Estimates for ideal, clean interfaces

ML-predicted r2SCAN+rVV10 gives a tetragonal TaAs(001)/zinc-blende BeTe(100) stack (remark: this method failed a lab check: work of separation) an interfacial work of separation of 0.77 J m-2.